Surrogate-model predictions

P6222 NbGe2(0001) on I-42m Cu2CdSiTe4(001) | surrogate r²SCAN+rVV10 (remark: this method failed a lab check: work of separation) | work of interfacial separation: 1.24 J m⁻²
Pm-3m SrMg(111)/C2/c Ta6S(001) | surrogate r²SCAN+rVV10 | work of interfacial separation: 2.36 J m⁻²
Cmcm CrB(010) on Fm-3m ScS(100) | surrogate r²SCAN+rVV10 | work of interfacial separation: 2.4 J m⁻²
Fd-3m Si(100)/I-42m Cu2HgSiTe4(001) | surrogate r²SCAN+rVV10 | work of interfacial separation: 1.16 J m⁻²
F-43m AlSb(100)/I-42d CuAlS2(110) | surrogate r²SCAN+rVV10 | work of interfacial separation: 0.79 J m⁻²
Fm-3m PtSn2(111)/Pnnm InS(100) | surrogate r²SCAN+rVV10 (remark: this method failed a lab check: work of separation) | work of interfacial separation: 0.46 J m⁻²
R-3m RbErO2(0001)/Pnma LaYO3(100) | surrogate r²SCAN+rVV10 | work of interfacial separation: 0.26 J m⁻²
R-3c Ni3C(11-23)/Pm-3m LuMg(110) | surrogate r²SCAN+rVV10 | work of interfacial separation: 4.04 J m⁻²
Pm-3m Ba3SnO(110)/P-31m Ta2N(10-10) | surrogate r²SCAN+rVV10 | work of interfacial separation: 1.62 J m⁻²
Im-3m V(100)/I41/amd ScVO4(110) | surrogate r²SCAN+rVV10 (remark: this method failed a lab check: work of separation) | work of interfacial separation: 2.4 J m⁻²
F-43m AlSb(111)B/Pnma LaAsTe(001) | surrogate r²SCAN+rVV10 | work of interfacial separation: 1.25 J m⁻²
R-3c IrF3(10-14)/I-42d SiO2(100) | surrogate r²SCAN+rVV10 | work of interfacial separation: 3.41 J m⁻²
P4/mmm FePd(001) on Fm-3m Pt(100) | surrogate r²SCAN+rVV10 | work of interfacial separation: 5.7 J m⁻²
P-421c Pd4S(110)/R-3m GaGeTe(0001) | surrogate r²SCAN+rVV10 (remark: this method failed a lab check: work of separation) | work of interfacial separation: 1.31 J m⁻²
Im-3m Na(110) on Fm-3m Th(110) | surrogate r²SCAN+rVV10 | work of interfacial separation: 0.89 J m⁻²
P63/mmc Ru(0001)/Pnma TiSi(110) | surrogate r²SCAN+rVV10 | work of interfacial separation: 4.23 J m⁻²
Fm-3m LaS(100) on Fd-3m C(100) | surrogate r²SCAN+rVV10 (remark: this method failed a lab check: work of separation) | work of interfacial separation: 3.01 J m⁻²
P-3m1 Co2AlSi2(0001) on Fm-3m K2O(111) | surrogate r²SCAN+rVV10 (remark: this method failed a lab check: work of separation) | work of interfacial separation: 0.65 J m⁻²
Pnma TiSi(001)/P6/mmm LaCu2(0001) | surrogate r²SCAN+rVV10 | work of interfacial separation: 2.91 J m⁻²
Fd-3m HfW2(111)/P-3m1 ZrTe2(0001) | surrogate r²SCAN+rVV10 | work of interfacial separation: 2.09 J m⁻²
Im-3m V(111) on P63/mmc PtSn(10-10) | surrogate r²SCAN+rVV10 | work of interfacial separation: 3.33 J m⁻²
P42/mnm MoO2(100)/Fm-3m ScS(100) | surrogate r²SCAN+rVV10 | work of interfacial separation: 1.8 J m⁻²
P63/mmc Ti(10-11) on P6/mmm FeSn(20-21) | surrogate r²SCAN+rVV10 | work of interfacial separation: 3.49 J m⁻²
I4/mmm Pt2Si(112)/P213 PtAl(110) | surrogate r²SCAN+rVV10 | work of interfacial separation: 3.16 J m⁻²